formula & space group & system & method & remark & (0/-) acceptor level above the valence band [eV] \\
\hline
strontium yttrium tantalate & I4/m & O vacancy & ML-DFT-HSE06 & further charges may be stable & 5.2 \\